Within ML-r2SCAN with HSE06's shift, a-La2O3-In2O3-MgO-HfO2 (molar ratio 30.3:21.2:28.8:19.7) (remark: a learned potential made the glass; this method failed a lab check) is found to have an estimated band gap energy by the Tauc method of 4.1 eV.

amorphous Ga34Sb8Ge53S5 was studied in ML-r2SCAN+D3 (remark: a learned potential made the glass), where its estimated bandgap without tail states equals 1.4 eV.

A (201) slab of Ag2CdZrTe2S2 (C2) was studied in ML-r2SCAN+rVV10, where its surface energy equals 0.4 J m-2.

ML PtS2 in contact with Au(110) was studied in ML-r2SCAN+rVV10, where its work per unit area to rigidly separate the interface equals 0.9 J m-2.

Within ML-r2SCAN meta-GGA, Ti2Ga3 in contact with 3C-SiC(001) is found to have an interfacial energy per unit area (γ_int) of 2.0 J m-2.

a-La2O3-SiO2-Al2O3 (molar ratio 48:40:12) was studied in ML-HSE06 hybrid DFT (remark: a learned potential made the glass), where its estimated bandgap energy with band tails included equals 5.4 eV.

Within ML-r2SCAN meta-GGA, HgU2O6 (Pbcn) is found to have a bulk modulus of 78 GPa.

The (001) surface of Cs2TlBi2F10 (P4/mbm) was studied in ML-r2SCAN meta-GGA, where its VBM depth below vacuum equals 6.1 eV.

Tellurium dissolved at low concentration in Al (I4/mmm) was studied in ML-r2SCAN meta-GGA, where its ΔH_sol (elemental solute reference) equals 1.6 eV.

Within ML-r2SCAN meta-GGA, a (123) slab of K2BaAu4 (Immm) is found to have a work function of 2.6 eV.

Within ML-r2SCAN meta-GGA, La4B (P2/m) is found to have an estimated E_gap of 0.0 eV.

the KxNa1−xTaO3 (x = 0.5)–CaTiO3 heterointerface, pseudomorphic on KSbO3(001) was studied in an ML model of a dielectric-dependent hybrid + spin-orbit coupling (remark: this method failed a lab check), where its conduction band lineup (CaTiO3 measured from K0.5Na0.5TaO3) equals 0.1 eV.

LaPd5Ga7 (P-1) was studied in ML-r2SCAN meta-GGA, where its formation energy equals -0.7 eV per atom.

AcZrTaO6 (Pna2_1) was studied in ML-PBE0, where its static dielectric constant ε0 equals 30.

Within ML-r2SCAN+rVV10, ZnSc2Se4 (Fd-3m) is found to have an effective mass of a hole (m*h) of 0.7 m₀.

Zn3MnVN4 (Cm) was studied in ML-r2SCAN meta-GGA, where its bulk modulus equals 140 GPa.